# A fitted model's guesses for known or invented materials

- monoclinic Ga6Ho3P4Pu2 (Pm): ML-r2SCAN meta-GGA stiffness matrix element C11 147 GPa
- CuSn2TeS3 (R-3m): ML-r²SCAN+rVV10 stiffness matrix element C11 95 GPa
- Nb5Mo4Ir (P-3m1): ML-r2SCAN meta-GGA stiffness matrix element C11 383 GPa
- orthorhombic AgLa4Sn3 (Pmm2): ML-r2SCAN meta-GGA stiffness matrix element C11 85 GPa
- orthorhombic Au2Ga4Sn6Sr19Zn6 (Pmn2_1): ML-r2SCAN meta-GGA stiffness matrix element C11 61 GPa
- orthorhombic GaInRhS4 (Imma): ML-r2SCAN meta-GGA stiffness matrix element C11 134 GPa
- tetragonal Al2Co4DyMg2 (P-4m2): ML-r2SCAN meta-GGA stiffness matrix element C11 165 GPa
- ZrMn2Ga4 (I4/mmm): ML-r2SCAN meta-GGA stiffness matrix element C11 191 GPa